Estimates, from a fitted model

# ML-estimated Debye characteristic temperature [kelvin]; ML-estimated formation enthalpy per atom [eV per atom]; ML-estimated modulus of rigidity [GPa]; ML-estimated highest phonon frequency [wavenumbers]; ML-estimated atomic volume [Å³]
cubic Cr0.73Ru0.27 [Pm-3n, No. 223]: 489 0.04 99 310 12.63
YGa20P2 [Fd-3m]: 272 -0.19 31.7 310 18.85
ScCoAl5: 599 -0.48 78 390 16.11
Lu2CoW8: 292 -0.01 91 290 17.11
YbAgSn4: 182 -0.33 20.6 160 25.4
MnSnAs2: 241 -0.19 27.7 220 22.5
cubic PdSnO [P213, No. 198]: 286 -1.0 42.6 460 15.74
Li3Zn2NbO6: 505 -2.3 58 740 9.80
Pd0.99Te0.2016Se0.0084Bi0.8: 162 -0.36 23.6 180 21.6
Mg1.9Pd0.1P0.72Ir5B2: 335 -0.51 106 640 12.64
Zr4Cu2O: 281 -1.0 56 430 16.58
La2Br3Sn5: 182 -1.1 17.9 170 29.4
LuCo4As: 325 -0.42 66 310 13.52
Tm3Si4Pd4: 320 -1.0 62 370 17.09
Pd5GaSi: 331 -0.61 65 330 14.54
NiP0.9Sb0.1S3: 238 -0.42 21.1 590 19.04
Be3Al2Ge6O18: 602 -2.5 63 1100 12.03
orthorhombic LaPdSn2 [Cmcm, No. 63]: 228 -0.9 30.6 190 24.4
Y0.06La0.94Cu0.4Te2: 213 -1.4 26.3 180 29.7
Nb7B8Ru3: 629 -0.73 178 670 11.42
SrHg3As: 145 -0.44 19.5 140 25.7
TaCuSe2: 209 -0.70 35.5 260 19.00
TmBr3 [R-3]: 139 -2.2 9.0 210 33.5
La0.75Eu0.25: 133 -0.04 12.9 110 40.7
SrGe3Zn: 277 -0.36 27.1 220 21.6
Nb2Ge2Ru3: 396 -0.48 103 270 15.38
ScSiS: 482 -1.4 54 390 18.40
Hf3Li2P: 280 -0.58 53 470 17.86
hexagonal Ta3NiSe6 [P6322, No. 182]: 239 -0.9 44.5 280 19.48
K3ReI6Br: 113 -1.0 5.8 210 39.4
I0.2Pd0.8S2: 220 -0.24 16.7 480 21.5
NaFeP [P4/nmm]: 376 -0.54 37.1 380 16.57